Within ML-r²SCAN+rVV10, P63/mmc ScTe(10-10) on Fm-3m Rh(110) (remark: this method failed a lab check) is found to have a work of separation of 2.6 J/m².

cubic PbSe(110)/As2S3(201) (C2/m) was studied in ML-r²SCAN+rVV10 (remark: this method failed a lab check), where its work of separation equals 0.3 J/m².

Within ML-r²SCAN+rVV10, rhombohedral Ni3Se2(10-11)/6H SiC(0001)B (remark: this method failed a lab check) is found to have a work of separation of 2.1 J/m².

Within ML-r²SCAN+rVV10, cubic BaO(100)/hexagonal GaN(10-10) (remark: this method failed a lab check) is found to have a work of separation of 1.3 J/m².

orthorhombic BaAg2(011)/tetragonal InBi(102) was studied in ML-r²SCAN+rVV10 (remark: this method failed a lab check), where its work of separation equals 1.1 J/m².

Within ML-r²SCAN+rVV10, cubic TaIr3(100)/hexagonal WSe2(0001) (remark: this method failed a lab check) is found to have a work of separation of 1.4 J/m².

cubic CaS(100)/emplectite BiCuS2(001) was studied in ML-r²SCAN+rVV10 (remark: this method failed a lab check), where its work of separation equals 0.5 J/m².

tetragonal SnO2(100)/cubic TlBr(110), fit 2 was studied in ML-r²SCAN+rVV10 (remark: this method failed a lab check), where its work of separation equals 0.5 J/m².